Calculated results with some random noise added

Within approximate HSE06, B on Si's site next to Ge on Si's site in diamond cubic Si (Fd-3m) is found to have a pairing energy (positive = bound) for Fermi level in the middle of the gap of 0.1 eV.
Hf substituting for Al complexed with a N interstitial in aluminium nitride was studied in approximate HSE06, where its pairing energy (positive = bound) for Hf$_{\mathrm{Al}}$[+] + N$_{\mathrm{i}}$[3-] ⇌ (Hf$_{\mathrm{Al}}$-N$_{\mathrm{i}}$)[2-] equals 3.01 eV.